Machine-learning estimates, not calculations

Within ML-estimated r2SCAN+rVV10, a film of ScPt(110) on SrSi6N8(100) (remark: this method failed a lab check: work of separation) is found to have a work of separation of 2.29 J/m^2.
I4/mcm Hf2Ge(112) on Fm-3m Ni(111) was studied in ML-estimated r2SCAN+rVV10, where its work of separation equals 3.89 J/m^2.
a film of Mo3Al2C(100) on Ti3InN(100) was studied in ML-estimated r2SCAN+rVV10, where its work of separation equals 4.7 J/m^2.
a film of SiTe2(0001) on HfSi(001) was studied in ML-estimated r2SCAN+rVV10, where its work of separation equals 1.84 J/m^2.
a film of ZrTe(10-10) on CoGe2(110) was studied in ML-estimated r2SCAN+rVV10, where its work of separation equals 1.08 J/m^2.
Within ML-estimated r2SCAN+rVV10, a film of V3Ge(110) on Na2Se(110) (remark: this method failed a lab check: work of separation) is found to have a work of separation of 1.49 J/m^2.
Fm-3m Pb(110) on P4/nmm BaZrN2(001) was studied in ML-estimated r2SCAN+rVV10 (remark: this method failed a lab check: work of separation), where its work of separation equals 0.69 J/m^2.
a film of Tm(10-11) on HfSe2(0001) was studied in ML-estimated r2SCAN+rVV10 (remark: this method failed a lab check: work of separation), where its work of separation equals 2.07 J/m^2.
a film of Ta2B(001) on SrTl(100) was studied in ML-estimated r2SCAN+rVV10, where its work of separation equals 2.55 J/m^2.
Pnma HfSi(001) on P63/mmc Pt2Si3(0001) was studied in ML-estimated r2SCAN+rVV10, where its work of separation equals 3.12 J/m^2.
Within ML-estimated r2SCAN+rVV10, a film of ZrMo2(100) on Zr5Si3(10-10) is found to have a work of separation of 4.07 J/m^2.
Within ML-estimated r2SCAN+rVV10, a film of NbSe2(0001) on trigonal La2O3(01-11) (remark: this method failed a lab check: work of separation) is found to have a work of separation of 0.61 J/m^2.
P-421c Pd4S(110) on Fm-3m Rh(100) was studied in ML-estimated r2SCAN+rVV10, where its work of separation equals 3.74 J/m^2.
a film of TiSe2(0001) on KAuO2(011) was studied in ML-estimated r2SCAN+rVV10 (remark: this method failed a lab check: work of separation), where its work of separation equals 0.39 J/m^2.
a film of MoSi2(110) on Ti3Al(10-10) was studied in ML-estimated r2SCAN+rVV10, where its work of separation equals 4.24 J/m^2.
Within ML-estimated r2SCAN+rVV10, Al3Sc(111) in contact with TaN-terminated TaN(11−21) (ε-TaN type) (remark: this method has passed no lab check, and failed one on pairs that react) is found to have a work of separation of 2.4 J/m^2.